{"compound": "Cr (110)/TiAl-terminated Ti₃AlC (001)", "method": "ML-r2SCAN+rVV10", "remark": "this method failed a lab check", "interface separation energy [J m-2]": 3.27}
{"compound": "Ir(111) on IrSi(011) (MnP structure)", "method": "ML-r2SCAN+rVV10", "remark": "this method failed a lab check", "interface separation energy [J m-2]": 3.93}
{"compound": "Al₃Sc (111)/MoN (10−11)", "method": "ML-r2SCAN+rVV10", "remark": "this method failed a lab check", "interface separation energy [J m-2]": 3.17}
{"compound": "Cu₃Au (111)/ScB₂ (10−11)", "method": "ML-r2SCAN+rVV10", "remark": "this method failed a lab check", "interface separation energy [J m-2]": 2.89}
{"compound": "Ta (110)/TiN (001)", "method": "ML-r2SCAN+rVV10", "remark": "this method failed a lab check", "interface separation energy [J m-2]": 2.97}
{"compound": "Re(0001) on Ru-ended RuSi(111) (caesium chloride structure)", "method": "ML-r2SCAN+rVV10", "remark": "this method failed a lab check", "interface separation energy [J m-2]": 4.22}
{"compound": "Tl (0001)/Zr-terminated Zr₂SnC (0001)", "method": "ML-r2SCAN+rVV10", "remark": "this method failed a lab check", "interface separation energy [J m-2]": 2.38}
{"compound": "Au (111)/ZrSi (111)", "method": "ML-r2SCAN+rVV10", "remark": "this method failed a lab check", "interface separation energy [J m-2]": 2.58}
{"compound": "CuZn (110)/Ta-terminated TaB₂ (0001)", "method": "ML-r2SCAN+rVV10", "remark": "this method failed a lab check", "interface separation energy [J m-2]": 4.22}
{"compound": "Cd (0001)/corundum-type Al₂O₃ (01−12)", "method": "ML-r2SCAN+rVV10", "remark": "this method failed a lab check", "interface separation energy [J m-2]": 0.62}
{"compound": "In (101)/B-terminated TiB₂ (0001)", "method": "ML-r2SCAN+rVV10", "remark": "this method failed a lab check", "interface separation energy [J m-2]": 2.42}
{"compound": "Nb (110)/WB (110)", "method": "ML-r2SCAN+rVV10", "remark": "this method failed a lab check", "interface separation energy [J m-2]": 4.61}
{"compound": "Os (0001)/Ni₂Si (101)", "method": "ML-r2SCAN+rVV10", "remark": "this method failed a lab check", "interface separation energy [J m-2]": 4.69}
{"compound": "Bi (0001)/corundum-type In₂O₃ (0001)", "method": "ML-r2SCAN+rVV10", "remark": "this method failed a lab check", "interface separation energy [J m-2]": 0.66}
{"compound": "Ag (111)/Re-terminated ReB₂ (0001)", "method": "ML-r2SCAN+rVV10", "remark": "this method failed a lab check", "interface separation energy [J m-2]": 2.91}
{"compound": "NiAl (110)/BaO-terminated BaZrO₃ (001)", "method": "ML-r2SCAN+rVV10", "remark": "this method failed a lab check", "interface separation energy [J m-2]": 0.97}